# Approximate values from a learned model for materials that may not exist (not simulated directly)

According to ML-HSE06, rhombohedral BaNiO6Te2 in R-3, #148 has a predicted band gap of 4.07 eV.
At the ML-r²SCAN with HSE06 band edges level, Al replacing In in trigonal InNaO8Ti3 in P3m1, #156 (under the most favorable growth conditions for the defect) (remark: further charges may be stable) shows a formation energy with Fermi level in mid gap of 0.37 eV.